Task: estimate the ML-r2SCAN+rVV10 result for glassy SiO$_{2}$-B$_{2}$O$_{3}$-CaO (molar ratio 62.5:25:12.5) (remark: a learned potential made the glass).
Answer: formation energy -2.84 eV/atom

Q: What does ML-r2SCAN+rVV10 give for glassy Ta$_{2}$O$_{5}$-ZrO$_{2}$-La$_{2}$O$_{3}$ (molar ratio 53.9:43.8:2.3) (remark: a learned potential made the glass)?
A: The formation energy is -3.22 eV/atom.

Task: estimate the ML-r2SCAN meta-GGA result for amorphous B23Co63Ta14 (remark: a learned potential made the glass).
Answer: formation energy -0.05 eV/atom

Task: estimate the ML-r2SCAN+rVV10 result for glassy C$_{4}$N$_{18}$Si$_{78}$ (1.960 g/cm3) (remark: a learned potential made the glass).
Answer: formation energy 0.07 eV/atom

Q: What does ML-r2SCAN+rVV10 give for amorphous Sb32As27Te41 (remark: a learned potential made the glass)?
A: The formation energy is 0.06 eV/atom.

Q: What does ML-r2SCAN+rVV10 give for glassy B$_{0.72}$C$_{0.06}$N$_{0.06}$H$_{0.16}$ (1.538 g/cm3) (remark: a learned potential made the glass)?
A: The formation energy is 0.11 eV/atom.

Task: estimate the ML-r2SCAN+rVV10 result for glassy Se$_{41}$Si$_{30}$Ge$_{29}$ (remark: a learned potential made the glass).
Answer: formation energy -0.11 eV/atom

Q: What does ML-r2SCAN+rVV10 give for glassy As$_{41}$S$_{34}$Ge$_{25}$ (remark: a learned potential made the glass)?
A: The formation energy is -0.06 eV/atom.

Q: What does ML-r2SCAN+rVV10 give for amorphous Sb21Sn4Co75 (remark: a learned potential made the glass)?
A: The formation energy is 0.14 eV/atom.

Task: estimate the ML-r2SCAN meta-GGA result for a-Co$_{56}$Fe$_{36}$Ta$_{8}$ (remark: a learned potential made the glass).
Answer: formation energy 0.06 eV/atom

Task: estimate the ML-r2SCAN+rVV10 result for glassy GeO$_{2}$-Nb$_{2}$O$_{5}$ (molar ratio 90.1:9.9) (remark: a learned potential made the glass).
Answer: formation energy -1.94 eV/atom

Q: What does ML-r2SCAN+rVV10 give for glassy In$_{2}$O$_{3}$-Al$_{2}$O$_{3}$-Ga$_{2}$O$_{3}$-SnO$_{2}$ (molar ratio 30.5:22:16.9:30.5) (remark: a learned potential made the glass)?
A: The formation energy is -2.17 eV/atom.